Rough figures, taken from calculations and perturbed at random

Task: estimate the approximate HSE06 hybrid DFT result for S(N)–V(Ga) in wurtzite gallium mononitride (P6_3mc, #186) (remark: S_N–v_Ga can rearrange into a lower defect).
Answer: (2−/−) level's depth below the conduction band minimum 1.35 eV

Task: estimate the approximate HSE06 hybrid DFT result for Ti(Hf)–F(i) in monoclinic hafnium(IV) oxide (remark: Ti_Hf–F_i can rearrange into a lower defect; F_i can rearrange into a lower defect).
Answer: E_bind (isolated defects minus complex) for Ti(Hf)^{-} + F(i)^{-} -> (Ti(Hf)-F(i))^{2-} 0.07 eV